formula & space group & case & method & remark & result \\
\hline
CaZnOTe & P6$_3$mc, hexagonal & - & ML-r²SCAN & - & ion-clamped dielectric constant (r²SCAN) 5.72 \\
scheelite-type potassium perrhenate & - & - & ML-HSE & - & high-frequency dielectric constant 2.61 \\
amorphous Sr43La42S15 oxide & - & - & an ML model of a learned potential & - & density (d) 4.96 g/cc \\
monolayer SnS2 on W(111) & - & - & ML-r²SCAN+rVV10 & - & work per unit area to rigidly separate the interface 7.79 J m-2 \\
InMo$_4$S$_8$ & F-43m, cubic & neutral S monovacancy, S-rich & ML-r²SCAN & - & formation energy 3.14 eV \\
Pd$_8$In$_2$S & Immm, orthorhombic & - & ML-r²SCAN & - & predicted bandgap 0.00 eV \\
Ti$_{12}$Ni$_3$Rh & C2/m, monoclinic & - & ML-r²SCAN & - & G 50 GPa \\
Fe$_3$Pd(111) surface & Pm-3m, cubic & - & ML-RPBE & - & RPBE-calculated hydrogen adsorption energy ΔE_H* -0.51 eV \\
BaZr$_2$F$_{10}$ & C2/c, monoclinic & La replacing Ba & ML-r²SCAN with HSE06 band edges & further charges may be stable & charge-state transition level (+1/0) referenced to the VBM 7.03 eV \\
MoIr(301) surface & Pmma, orthorhombic & - & ML-r²SCAN & - & surface energy γ 2.97 J m-2 \\
Ga2AlVO6 & C2/c & - & ML-r²SCAN & - & static dielectric constant ε$_0$ 10.6 \\
crystalline OsV electrode on ZrO$_2$, with 2 interfacial O atoms per nm² & - & - & ML-r²SCAN & a learned potential made the glass; this method failed a lab check & effective workfunction Φ$_{eff}$ 4.25 eV \\